* CaBeF₆ (calcium beryllium fluoride) (#2): ML-r2SCAN shifted to the HSE06 gap ideal PCE at 0.5 μm absorber thickness (direct transitions only) 0.0 %